Estimated by a model fitted to DFT

Task: estimate the ML-estimated r2SCAN+rVV10 result for a Cu3Sn(021)/Ni3Se2(10-11) junction.
Answer: work of separation per unit area 1.2 J/m^2

Task: estimate the ML-estimated r2SCAN+rVV10 result for Fd-3m LaRu2(100) on P63/mmc AuSn(0001).
Answer: work of separation per unit area 3 J/m^2

Task: estimate the ML-estimated r2SCAN+rVV10 result for a Ni2Si(100)/AlP(111)A junction (remark: this method failed a lab check: work of separation).
Answer: work of separation per unit area 2.8 J/m^2

Q: What does ML-estimated r2SCAN+rVV10 give for a BAs(110)/PtAs2(110) junction?
A: The work of separation per unit area is 2 J/m^2.

Task: estimate the ML-estimated r2SCAN+rVV10 result for a TaP(001)/HfSi(001) junction.
Answer: work of separation per unit area 4.1 J/m^2

Q: What does ML-estimated r2SCAN+rVV10 give for a ZrGe2(010)/TaN(10-11) (P-62m) junction?
A: The work of separation per unit area is 2.9 J/m^2.

Task: estimate the ML-estimated r2SCAN+rVV10 result for a SrTiO3(100)/AgCuS(010) junction.
Answer: work of separation per unit area 0.5 J/m^2

Q: What does ML-estimated r2SCAN+rVV10 give for a ZrC(100)/PdAs2(100) junction?
A: The work of separation per unit area is 1.5 J/m^2.

Task: estimate the ML-estimated r2SCAN+rVV10 result for a PbSe(111)/MgGeO3(11-1) junction.
Answer: work of separation per unit area 1 J/m^2

Task: estimate the ML-estimated r2SCAN+rVV10 result for Cmcm ScSi(010) on P4/mbm Mo3B2(100).
Answer: work of separation per unit area 3.1 J/m^2

Task: estimate the ML-estimated r2SCAN+rVV10 result for Pnma Ca3AsN(100) on P41212 SiO2(100).
Answer: work of separation per unit area 3.2 J/m^2

Task: estimate the ML-estimated r2SCAN+rVV10 result for an Ir(100)/CaUO4(01-12) junction (remark: this method failed a lab check: work of separation).
Answer: work of separation per unit area 1.6 J/m^2

Q: What does ML-estimated r2SCAN+rVV10 give for a LaCuOSe(100)/LaAsTe(001) junction?
A: The work of separation per unit area is 1 J/m^2.

Q: What does ML-estimated r2SCAN+rVV10 give for the LaScO3(001) (orthorhombic perovskite structure)–Os(0001) interface (remark: this method failed a lab check: a work of adhesion's change between two substrates)?
A: The interface separation energy is 1.6 J/m^2.

Task: estimate the ML-estimated r2SCAN+rVV10 result for a Cu3Al(100)/ThIr5(11-21) junction.
Answer: work of separation per unit area 4.1 J/m^2

Q: What does ML-estimated r2SCAN+rVV10 give for a Hf2S(10-10)/SnTe(100) junction (remark: this method failed a lab check: work of separation)?
A: The work of separation per unit area is 1.5 J/m^2.

Task: estimate the ML-estimated r2SCAN+rVV10 result for Pnma PtGe(101) on Fm-3m PbF2(111) (remark: this method failed a lab check: work of separation).
Answer: work of separation per unit area 0.6 J/m^2

Task: estimate the ML-estimated r2SCAN+rVV10 result for an AlTi4N3(0001)/MgO(100) junction (remark: this method failed a lab check: work of separation).
Answer: work of separation per unit area 0.8 J/m^2

Q: What does ML-estimated r2SCAN+rVV10 give for an As2Se3(010)/LaCuOSe(100) junction?
A: The work of separation per unit area is 0.5 J/m^2.

Q: What does ML-estimated r2SCAN+rVV10 give for a Sc5Si3(0001)/Gd2BiO2(101) junction?
A: The work of separation per unit area is 2.3 J/m^2.

Q: What does ML-estimated r2SCAN+rVV10 give for a TaB(010)/SrSnO3(001) junction (remark: this method failed a lab check: work of separation)?
A: The work of separation per unit area is 3.7 J/m^2.

Task: estimate the ML-estimated r2SCAN+rVV10 result for P6/mmm ThNi2(10-10) on F-43m NbFeSb(110) (remark: this method failed a lab check: work of separation).
Answer: work of separation per unit area 3.7 J/m^2

Task: estimate the ML-estimated r2SCAN+rVV10 result for an Ag2O(100)/BAs(110) junction.
Answer: work of separation per unit area 1.4 J/m^2

Task: estimate the ML-estimated r2SCAN+rVV10 result for P6/mmm LaCu2(0001) on P-3m1 Ti2O(10-10).
Answer: work of separation per unit area 3.6 J/m^2